Q: What does ML-r²SCAN+rVV10 give for the InS(010) [Pnnm]/HfO₂(110) [Fm-3m] interface?
A: The interface dipole is 2.23 eV.

Q: What does ML-r²SCAN+rVV10 give for Fm-3m YB12(100) on P3121 AlAsO4(10-12), fit 2?
A: The interface dipole is -1.18 eV.

Q: What does ML-r²SCAN+rVV10 give for Pmc21 ScAlN2(010) [wurtzite (10-10)] on Pnma CsPbBr3(010), fit 2?
A: The interface dipole is -2.31 eV.

Q: What does ML-r²SCAN+rVV10 give for the GaN(110) [F-43m]/AlGaAs₂(100) [P-4m2] [zincblende (110)] interface, fit 3?
A: The interface dipole is -0.33 eV.

Task: estimate the ML-r²SCAN+rVV10 result for the SrTl(100) [Pm-3m]/HfPdSn(110) [F-43m] interface.
Answer: interface dipole -0.57 eV

Q: What does ML-r²SCAN+rVV10 give for P-3m1 BaMg2Bi2(0001) on Fd-3m ZnRh2O4(100)?
A: The interface dipole is -1.50 eV.

Task: estimate the ML-r²SCAN+rVV10 result for the Cu₆Sn₅(110) [C2/c]/LaAlO₃(100) [Pm-3m] interface, fit 2.
Answer: interface dipole 1.47 eV

Q: What does ML-r²SCAN+rVV10 give for the KCl(110) [Fm-3m]/MoTe₂(0001) [P6₃/mmc] interface?
A: The interface dipole is -0.26 eV.

Task: estimate the ML-r²SCAN+rVV10 result for the MgO(100) [Fm-3m]/Cu₂CdSiTe₄(110) [I-42m] interface.
Answer: interface dipole -1.00 eV

Task: estimate the ML-r²SCAN+rVV10 result for the YSi₂(001) [I4₁/amd]/GaN(10-10) [P6₃mc] interface.
Answer: interface dipole 0.27 eV

Task: estimate the ML-r²SCAN+rVV10 result for the SiO₂(10-10) [P3₂21]/Ga₂AsP(100) [P-4m2] [zincblende (110)] interface.
Answer: interface dipole 1.78 eV

Task: estimate the ML-r²SCAN+rVV10 result for the HfO₂(100) [P4₂/nmc]/ZnSiO₃(110) [C2/c] interface.
Answer: interface dipole -1.79 eV